Estimates, from a fitted model

Columns: ML-estimated bandgap [electronvolts]; ML-estimated melting point [K]
TaNb3O10, 3.37 1819
YCl2.95F0.05, 6.32 990
sodium copper sulfide NaCuS, 1.90 1155
SrTa2V2Se11, 0.37 1284
P-3m1 ZrS1.38Se0.62, 1.52 1566
SnCsFI2, 1.99 697
In0.9Al0.2As0.8P0.1, 0.83 1109
BaYAgSe2.99Te0.01, 2.14 1525